Estimates, from a fitted model

Columns: ML-estimated band gap energy [eV]; ML-estimated thermal conductivity [W/mK]; ML-estimated highest phonon frequency [wavenumbers]; ML-estimated electronic permittivity; ML-estimated low-frequency dielectric constant
Ca2BaO2Cl2 (I4/mmm, tetragonal) = 5.78 2.1 460 3.25 11.3
Al0.53Ga0.47N = 4.61 45 760 4.54 9.2
Ba2As1.15Sb0.85S5 = 1.93 0.70 400 6.0 17.6
Bi0.3B0.7BrO = 3.26 1.5 1400 3.71 9.6
Ag2Ge0.97S3Te0.03 = 1.95 0.24 420 6.7 10.1
Na3Sc2GaS6 = 2.83 2.0 370 5.3 14.3
Nd3GaCuSe7 = 1.82 0.8 260 7.3 15.5
Rb2Ce(VO4)2 = 2.17 1.7 900 3.29 10.6